Surrogate-model predictions

ML-predicted HSE06 predicts that the 1NN complex of Sr occupying one In site with one B atom in place of a host In atom in bixbyite In2O3 in Ia-3 has an energy lowering upon pairing, B_In(0) + Sr_In(-1) → B_In–Sr_In(-1) of 0.51 eV.
ML-HSE06 predicts that one Mn atom in an interstitial position next to an extra C atom between lattice sites in diamond has a binding energy (positive if they attract) (C_i(0) + Mn_i(+2) → C_i–Mn_i(+2)) of 3.57 eV.
ML-HSE06 predicts that carbon replacing aluminum adjacent to the vanadium interstitial in corundum (aluminium oxide) (remark: shallow levels aren't counted) has a transition level above valence band (+2/+1) of 3.76 eV.
surrogate HSE06 predicts that Nb in place of one Sc atom beside a Nb atom occupying a Sc site in bixbyite Sc2O3 has a pair binding energy (Nb_Sc(0) + Nb_Sc(0) → Nb_Sc–Nb_Sc(0)) of 0.48 eV.
surrogate HSE06 gives a complex of a single Li interstitial and Mo occupying one Si site at nearest-neighbour separation in 4H-SiC a charge-conserving binding energy for Mo_Si(+1) + Li_i(+1) → Mo_Si–Li_i(+2) of -0.02 eV.
estimated r2SCAN predicts that Pt on interstitial sites in the +2 charge state in rutile GeO2 has a hopping barrier for long-range diffusion of 1.14 eV.
ML-r²SCAN gives interstitial vanadium diffusion in bulk 2H-S2W in #194 (2+ charge state) a migration barrier of 1.41 eV.
surrogate HSE06 gives Y on Hf's site next to interstitial N in monoclinic HfO2 (remark: shallow levels aren't counted) a +3/+2 ionization level above the VBM of 0.11 eV.
estimated r2SCAN gives diffusing N interstitials, q = -3 in CaF2 in Fm-3m (fluorite-type) a migration barrier of 1.52 eV.
ML-predicted HSE06 gives a complex of Sb substituting for In and interstitial Cr in zinc-blende InP in F-43m (remark: shallow levels aren't counted) an energy of the +2/+1 transition above the valence band top of 0.89 eV.
ML-r2SCAN gives Cl on O moving with a neighbouring V_O carrying total charge -1 in ZrO2 (monoclinic) a migration barrier of 2.86 eV.
ML-r2SCAN gives Ge migration by the interstitial mechanism in Cu2O in Pn-3m (cuprite, charge +2) an energy barrier for diffusion (excluding formation) of 0.69 eV.
ML-estimated HSE06 predicts that the nearest-neighbour pair of the Pd-on-Si substitution and the Sn_Si substitutional defect in diamond cubic Si has a binding energy with the Fermi level at mid-gap of 0.24 eV.
ML-estimated HSE06 gives S occupying one O site in the first coordination shell of substitutional Ge on the Y site in C-type Y2O3 (remark: shallow levels aren't counted) a (-2/-3) level measured from the valence band maximum of 5.22 eV.
ML-predicted HSE06 gives the V_O-V_O pair in rock-salt MgO (remark: shallow levels aren't counted) a ε(+3/+2) − E_V of 2.14 eV.
ML-predicted HSE06 predicts that Si on Cd's site next to a vacancy of Te in zinc-blende CdTe (remark: shallow levels aren't counted) has a thermodynamic +2/0 level above the valence band of 1.14 eV.
ML-estimated HSE06 gives a complex of a single Fe atom replacing Ga and Hf on the Ga sublattice at nearest-neighbour separation in wurtzite GaN a binding energy, neutral complex from neutral partners of 1.14 eV.
ML-predicted r2SCAN gives Mn_int [0] in zinc-blende GaAs a migration enthalpy of 0.42 eV.
ML-predicted HSE06 gives Li at an interstitial site in the first coordination shell of Fe at an interstitial site in wurtzite ZnO a complex binding energy with E_F at the conduction band's bottom of 0.1 eV.
ML-r2SCAN gives the Cd_Ti–V_Ti complex in TiSi2 in Fddd (C54) an energy barrier for diffusion (excluding formation) of 4.01 eV.
ML-predicted HSE06 predicts that a complex of Ni substituting for Al and a vacancy on the N site in w-AlN has a Fermi-level-dependent binding energy at the valence band's top of 1.03 eV.
estimated HSE06 gives W_int with charge +1 in HfSiO4 in I41/amd (zircon-type) a migration barrier of 1.07 eV.
ML-HSE06 gives C substituting for Se paired with a W vacancy in 2H-WSe2 (remark: shallow levels aren't counted) a charge transition level (0/-1) below the conduction band minimum of 0.77 eV.
estimated HSE06 predicts that a nearest-neighbor pair of Na in place of one Zr atom and In on the Zr site in Hf0.5Zr0.5O2 in hafnia's polar orthorhombic form, with Hf and Zr in alternate (001) planes (remark: shallow levels aren't counted) has a -1/-2 level relative to the VBM of 1.22 eV.
surrogate HSE06 gives As substituting for Zr paired with Sn substituting for Si in ZrSiO4 in I41/amd a binding energy associated with As_Zr(+1) + Sn_Si(0) → As_Zr–Sn_Si(+1) of 0.46 eV.
estimated HSE06 predicts that the V_Ga-Li_i pair in cubic GaP has a binding energy (positive if they attract) (Fermi level at the conduction band's bottom) of 2.08 eV.
ML-HSE06 gives an extra, interstitial Cr atom paired with an extra, interstitial Li atom in rutile SnO2 a charge-conserving binding energy for Cr_i(0) + Li_i(+1) → Cr_i–Li_i(+1) of 0.39 eV.
estimated HSE06 gives germanium migration by the vacancy mechanism in ZnTe in F-43m (zinc-blende, on Zn's site, paired with a vacancy of Zn, charge 0) an activation energy for migration of 1.76 eV.
estimated HSE06 predicts that the first-neighbour pair formed by Mn at an interstitial site and one Ni atom in an interstitial position in zinc-blende BAs has a fixed-charge binding energy for Mn_i(+1) + Ni_i(0) → Mn_i–Ni_i(+1) of 0.33 eV.
ML-HSE06 gives C replacing a Ge atom paired with Sb at a Ge site in diamond-cubic Ge in Fd-3m (remark: shallow levels aren't counted) a transition level below conduction band (+1/0) of 0.11 eV.
ML-estimated HSE06 gives a nearest-neighbor pair of Cl in place of one N atom and a B_N substitution in h-BN in P63/mmc a charge-conserving binding energy for B_N(-2) + Cl_N(0) → B_N–Cl_N(-2) of 1.29 eV.
surrogate HSE06 gives Sr substituting for Al next to a H_i interstitial in zinc-blende AlAs in F-43m a defect-pair binding energy for Sr_Al(-1) + H_i(-1) → Sr_Al–H_i(-2) of -0.23 eV.